Estimated by a model fitted to DFT

formula	system	theory	pair binding energy (C_Ga^{1+} + Ca_Ga^{1-} → (C_Ga-Ca_Ga)^{0}, isolated defects minus complex) [eV]
gallium(III) nitride	defect pair of a calcium-on-gallium substitution and a carbon-on-gallium substitution	estimated HSE06	1.17